Surrogate-model predictions for materials that may not exist (not calculations).

RbK2P [Fm-3m, No. 225] was studied in ML-r²SCAN, where its bulk modulus −V(∂P/∂V) equals 19 GPa.